Surrogate-model predictions

compound & functional & remark & work of separation [J/m²] \\
\hline
hexagonal Dy (0001) on cubic NbN (100) & ML-r2SCAN+rVV10 & - & 2.9 \\
hexagonal Cd (10$\bar{1}$0) on hexagonal MoTe$_2$ (0001) & ML-r2SCAN+rVV10 & this method failed a lab check: work of separation & 0.48 \\
tetragonal Ti$_5$Si$_4$ (101) on cubic Rb$_2$O (110) & ML-r2SCAN+rVV10 & this method failed a lab check: work of separation & 1.34 \\
Pm-3n Mo3Ga(110) on Pm-3m TbZn(110) & ML-r2SCAN+rVV10 & - & 3.75 \\
cubic Cs$_2$PbCl$_6$ (100) on tetragonal AgGaTe$_2$ (110) & ML-r2SCAN+rVV10 & - & 0.16 \\
tetragonal CuAu (001) on hexagonal WN (10$\bar{1}$0) & ML-r2SCAN+rVV10 & - & 2.71 \\
Ima2 Sr2In2O5(100) on F-43m InP(100) & ML-r2SCAN+rVV10 & - & 2.72 \\
orthorhombic Ni$_2$Si (100) on cubic LuIr$_2$ (110) & ML-r2SCAN+rVV10 & - & 4.57 \\